Calculated results with some random noise added

Ta_i migration in zinc blende AlAs (net charge 0, unpaired electrons: 1) was studied in approximate r²SCAN (remark: The search reached its limit of time before it had tried every likely hop, so a lower path is likelier than usual; If the spin changes on the way, to 3 unpaired electrons, the barrier in r2SCAN could be as low as 2.01 eV), where its barrier to long-range migration in three dimensions equals 2.04 eV.
Co_i migration in zinc blende ZnS (doubly positive, unpaired electrons: 3) was studied in approximate HSE, where its barrier to long-range migration in three dimensions equals 0.9 eV.
Within approximate HSE, Sb_i migration in zinc blende BN (triply positive) (remark: r2SCAN's barrier changed by -0.38 eV from the smaller supercell to the larger, so it may not be converged in the cell's size) is found to have a barrier to long-range migration in three dimensions of 6.7 eV.
Br_i migration in wurtzite GaN (singly positive) was studied in approximate r²SCAN (remark: In r2SCAN a form with the displaced host atom further from the guest, or the host further rearranged, lies up to 0.2 eV below the lowest compact form), where its migration barrier within the (0 0 1) plane equals 1.18 eV.
Within approximate HSE, vacancy-mediated Zn diffusion on the Ga sublattice in zinc blende GaAs (net charge -4) (remark: The guest and the vacancy have formal charges of one sign, so they may repel, and be kept together only by the definition) is found to have a barrier to long-range migration in three dimensions of 1.75 eV.
C_i migration in bcc W was studied in approximate r²SCAN, where its barrier to long-range migration in three dimensions equals 2.12 eV.
Ge migration by the interstitial mechanism in InGaAs2 in P-4m2 (ordered zinc-blende, charge +2) was studied in approximate HSE, where its migration barrier within the (0 0 1) plane equals 1.05 eV.
Hf_i migration in fluorite-type CaF2 (net charge +4) was studied in approximate r²SCAN (remark: 3 of the search's elastic bands or relaxations gave no result, which could hide a lower path; In r2SCAN a form with the displaced host atom further from the guest, or the host further rearranged, lies up to 0.7 eV below the lowest compact form; The r2SCAN search in 324 sites also met a path whose top is at only about 2.3 eV), where its barrier to long-range migration in three dimensions equals 2.52 eV.
Vacancy-mediated Ru diffusion on the Cu sublattice in fcc Cu was studied in approximate r²SCAN, where its barrier to long-range migration in three dimensions equals 0.77 eV.
S_i migration in β-Ga2O3 (doubly positive) was studied in approximate r²SCAN, where its migration energy barrier along the [0 1 0] direction equals 0.57 eV.
Within approximate r²SCAN, H migration by the interstitial mechanism in YF3 in Pnma (orthorhombic, charge +1) is found to have a migration barrier within the (0 1 0) plane of 0.01 eV.
Zr_i migration in corundum Al2O3 (net charge +4) was studied in approximate HSE (remark: 2 of the search's elastic bands or relaxations gave no result, which could hide a lower path), where its barrier to long-range migration in three dimensions equals 4.15 eV.
Within approximate HSE, N migration by the vacancy mechanism in MoS2 in P63/mmc (bulk 2H, on S's site, paired with a vacancy of S, charge +1) (remark: In r2SCAN, at the highest saddle, a mostly empty level lies below the host's valence edge, so the defect may not quite hold this charge there) is found to have a migration barrier within the (0 0 1) plane of 3.71 eV.
Pt migration by the interstitial mechanism in InP in F-43m (zinc-blende, charge +1, unpaired electrons: 1) was studied in approximate r²SCAN, where its barrier to long-range migration in three dimensions equals 1.11 eV.
Vacancy-mediated S diffusion on the Si sublattice in 4H-SiC (doubly negative) was studied in approximate r²SCAN, where its migration barrier within the (0 0 1) plane equals 4.96 eV.
Within approximate r²SCAN, Pd_i migration in bixbyite In2O3 (doubly positive, unpaired electrons: 2) (remark: The lowest form's or the saddle's largest moves, in the smaller cell and then in HSE06, add up to over 0.8 Å, so HSE06's value is less sure; If the spin changes on the way, to 0 unpaired electrons, the barrier in r2SCAN could be as low as 1.35 eV; If the spin changes on the way, to 0 unpaired electrons, the barrier in HSE06 could be as low as 1.25 eV) is found to have a barrier to long-range migration in three dimensions of 1.44 eV.